Machine-learning estimates for materials that may not exist (not calculations).

ML-r²SCAN+rVV10 run on Zr-terminated Zr2SnC (0001) covered by Ni (111) (remark: this method failed a lab check) finished: work of interfacial separation per unit area = 4.78 J/m2